# ML estimates for possibly hypothetical materials

compound & space group & theory & estimated E$_g$ [eV] \\
\hline
C12H28BrN & I-4 & ML-r²SCAN+rVV10 & 5.26 \\
Cu$_4$VZr & F$\bar{4}$3m, #216 & ML-r2SCAN & 0.00 \\
Sn$_8$AgCs$_{15}$Br$_{12}$Cl$_{36}$ & Pmm2, #25 & ML-r2SCAN & 1.77 \\
PtRuWFe & Pmmm, #47 & ML-r2SCAN & 0.00 \\